compound & space group & case & theory & remark & result \\
\hline
Cs2NaGdI6 & Fm-3m & (110) surface & ML-r²SCAN & - & ionization potential 6.26 eV \\
ZnO(10−10) with a Ni(001) overlayer & - & - & ML-r2SCAN+rVV10 with HSE06 band edges & - & electron barrier 0.25 eV \\
LiAgGeF6 & P-31c & - & ML-r²SCAN & without LO-TO splitting & highest zone-center phonon 616 cm-1 \\
Lu2Mg3Y3 & P6_3/mcm & - & ML-r²SCAN & - & formation energy -0.02 eV/atom \\
Hf6Co3Te10O5 & Cmcm & (001) surface & ML-r2SCAN+U+rVV10 & - & ionization potential 5.20 eV \\
RuOF & P4_2/m & - & ML-HSE06 & - & electronic permittivity 8.4 \\
P63/mmc NbSe2(0001) on F-43m BAs(111)B & - & - & ML-r2SCAN+rVV10 with HSE06 band edges & this method failed a lab check & electron barrier 1.34 eV \\
OsO2/GaAs(001) interface & - & - & ML-r²SCAN & - & interface energy -1.29 J/m² \\
Mo3Ta on amorphous HfO2 & - & - & ML-r²SCAN & a learned potential made the glass; this method failed a lab check & effective work function 3.82 eV \\
ZnReF6 (10-10) & R-3 & - & ML-r2SCAN+rVV10 & - & ionization potential 7.25 eV \\
K2Mg3Ga2SiP6 & I-42m & - & ML-r2SCAN+rVV10 & - & predicted band gap 1.54 eV \\
glassy Ti17.7Ba14.8Pb8.6O58.8 & - & - & ML-r2SCAN+rVV10 & a learned potential made the glass & density 5.53 g/cm³ \\
ZnSiP2 (zinc silicon diphosphide) & I-42d & (110)-oriented surface & an ML model of the study of adsorption in HSE06 (starting from r2SCAN+rVV10's structures) & - & adsorption energy of S by HSE06 -0.07 eV \\
Mg3Ni2NpO6 & C2/m & - & ML-HSE06 & - & predicted band gap 2.54 eV \\
Cs2KAlF6 & Fm-3m & - & ML-r²SCAN & - & hole mass 13.3 m_e \\
body-centered cubic elemental potassium (111) & - & - & ML-r2SCAN+rVV10 & - & surface energy 0.15 J/m2 \\
TiPd6Ag & P4/mmm & - & ML-r²SCAN & - & predicted band gap 0.00 eV \\
CaCo(CO3)2 & P2/m & - & ML-r2SCAN+U & - & hole mass 6.2 m_e \\
monoclinic MoO2(10-1) on top of trigonal CaMg2As2(0001) & - & - & ML-r2SCAN+rVV10 & this method failed a lab check & work of separation 0.96 J/m² \\
TiGe (210) & Pnma & - & ML-RPBE & - & adsorption energy of H by RPBE 0.03 eV \\
NbGe2 on Cd2SeTe(001) & - & - & ML-r²SCAN & - & interface energy 1.13 J/m² \\
BaY2PdSe4 & Cmcm & - & ML-r2SCAN+rVV10 & - & formation energy -1.95 eV/atom \\
Hf6NiSb2 & P-62m & Ni_Sb + Sb_Ni antisite pair, charge: 0 & ML-r²SCAN & - & energy to exchange two nearby atoms 2.37 eV \\
I-4m2 KGa3(112) on R-3m Sb2Te2Se(0001) & - & - & ML-r2SCAN+rVV10 & this method failed a lab check & work of separation 0.51 J/m² \\